Surrogate-model predictions

crystal; method; work of separation per unit area [J/m^2]
R-3m RbPrSe2(0001) on R-3m Bi2Te2Se(0001); estimated r2SCAN+rVV10; 0.33